Estimates, from a fitted model

For each compound: ML-estimated cell parameter a [nm]; ML-estimated melting temperature T_m [K]; ML-estimated highest phonon frequency [cm⁻¹]; ML-estimated polycrystalline bulk modulus [GPa]
hexagonal PrSiSe [P-62m, hexagonal]: 0.6293 1726 370 74
trigonal MgB<sub>2</sub>O<sub>6</sub> [P321, trigonal]: 0.5318 924 1500 65
Al2SbSe4 [P4/nnc]: 0.872 1165 420 21.1
tetragonal Mn<sub>0.9</sub>Ca<sub>0.1</sub>O<sub>2.16</sub>H<sub>0.32</sub> [I4/m, tetragonal]: 0.865 1429 1300 119
tetragonal Sm<sub>2</sub>Mg<sub>4</sub>InGe<sub>2</sub> [I4/mmm, tetragonal]: 0.754 1380 270 57
rhombohedral Rb<sub>6</sub>TeO<sub>6</sub> [R-3, rhombohedral]: 1.118 1070 610 33.4
tetragonal Ba<sub>1.47</sub>Sr<sub>0.53</sub>SnO<sub>4</sub> [I4/mmm, tetragonal]: 0.4316 2123 690 123
rhombohedral CaNi<sub>4</sub>Hf<sub>8</sub> [R-3m, rhombohedral]: 0.829 1594 240 111
cubic Mg<sub>0.26</sub>Zn<sub>0.74</sub>Fe<sub>2</sub>O<sub>4</sub> [Fd-3m, cubic]: 0.847 1675 680 177
hexagonal Na<sub>0.4</sub>Cs<sub>0.6</sub>S [P6<sub>3</sub>/mmc, hexagonal]: 0.721 838 430 18.5
cubic LiAl<sub>2</sub>As [Fm-3m, cubic]: 0.632 1081 400 54
cubic TlFe<sub>2</sub>AgSe<sub>3</sub> [F-43m, cubic]: 0.916 1013 250 37.3
Nb2Sn0.73As0.27C [P63/mmc]: 0.3268 2194 620 184
hexagonal Ti<sub>2</sub>Al<sub>0.61</sub>Sn<sub>0.39</sub>C [P6<sub>3</sub>/mmc, hexagonal]: 0.3110 2222 640 146
cubic Sr<sub>2.94</sub>Y<sub>0.06</sub>Ga<sub>4</sub>Ir<sub>4</sub> [I-43m, cubic]: 0.847 1519 270 108
cubic Ce<sub>0.94</sub>La<sub>0.06</sub>O<sub>1.955</sub> [Fm-3m, cubic]: 0.5613 2789 500 202